Estimates for ideal, clean interfaces

[ML-r²SCAN+rVV10] P6/mmm YSi2(11-20) on Fm-3m Al(110): work of separation (WoS) = 1.39 J m⁻²
[ML-r²SCAN+rVV10] Cu(111) on CdF2(110) (fluorite structure) (remark: this method failed a lab check: a work of adhesion's change between two substrates): interfacial cleavage energy = 1.05 J m⁻²
[ML-r²SCAN+rVV10] PbTe(100)/HfS₂(0001): work of separation (WoS) = 0.35 J m⁻²
[ML-r²SCAN+rVV10] Ti₂AlC(0001)/CuBSe₂(101) (remark: this method failed a lab check: work of separation): work of separation (WoS) = 2.97 J m⁻²
[ML-r²SCAN+rVV10] P4/mmm BaNb4O6(001) on R-3m PdCoO2(0001): work of separation (WoS) = 3.24 J m⁻²
[ML-r²SCAN+rVV10] PrPt₂(110)/B₆O(01-12) (remark: this method failed a lab check: work of separation): work of separation (WoS) = 3.06 J m⁻²
[ML-r²SCAN+rVV10] Pbcm TlF(100) on P-3m1 BaMg2P2(0001): work of separation (WoS) = 0.56 J m⁻²
[ML-r²SCAN+rVV10] Si-terminated La₂SiO₅(010) covered by Re(0001) (remark: this method failed a lab check: a work of adhesion's change between two substrates): interfacial cleavage energy = 1.08 J m⁻²
[ML-r²SCAN+rVV10] Fe(111)/RbLuSe₂(0001) (remark: this method failed a lab check: work of separation): work of separation (WoS) = 0.07 J m⁻²
[ML-r²SCAN+rVV10] Na₂Te(111)/PbI₂(0001): work of separation (WoS) = 0.16 J m⁻²
[ML-r²SCAN+rVV10] PtGe(011)/MnAl(001): work of separation (WoS) = 2.81 J m⁻²
[ML-r²SCAN+rVV10] Pmmn RuB2(001) on Cmcm BaPd(010): work of separation (WoS) = 2.25 J m⁻²
[ML-r²SCAN+rVV10] YSb(100)/Pd₃Te₂(010): work of separation (WoS) = 1.43 J m⁻²
[ML-r²SCAN+rVV10] V₃Sn(100)/Pt₂Ge₃(201): work of separation (WoS) = 3.19 J m⁻²
[ML-r²SCAN+rVV10] AuZn(110)/RbLaSe₂(10-14) (remark: this method failed a lab check: work of separation): work of separation (WoS) = 0.82 J m⁻²
[ML-r²SCAN+rVV10] KNbO₃(100)/Cu₃TaSe₄(100): work of separation (WoS) = 0.61 J m⁻²